| formula | symmetry | method | result |
|---|---|---|---|
| K2PaBi2Te6 | P21/c | ML-r²SCAN and r²SCAN+rVV10 | optical dielectric constant 8.2 |
| LaAlN2 | P21/c | ML-HSE06 | optical dielectric constant 5.91 |
| Bi2Ge4O11 | C2/c | ML-r2SCAN | optical dielectric constant 3.81 |
| TaSn2IrRu | R3m | ML-r2SCAN | optical dielectric constant 19.1 |
| Ca2Gd2O5 | P-3 | ML-HSE06 | optical dielectric constant 3.66 |
| RbFe2S3 | Cmcm | ML-r²SCAN and HSE06 | optical dielectric constant 5.14 |
| SiTeSe | P2_1 | ML-r2SCAN | optical dielectric constant calculated with r2SCAN 6.25 |
| Li7Ge7H12C14N11 | P2_1/c | ML-r2SCAN | optical dielectric constant calculated with r2SCAN 3.18 |
| Cd3FeHgAs4P8 | Ima2 | ML-r2SCAN | optical dielectric constant calculated with r2SCAN 13.2 |
| Cd5Te6Se4 | P2/m | ML-HSEsol | optical dielectric constant 11.1 |
| YCrTiO6 | Cc | ML-HSE06 | optical dielectric constant 5.29 |
| Zr3Tl2Se9 | I4_1md | ML-r²SCAN and r²SCAN+rVV10 | optical dielectric constant 10.3 |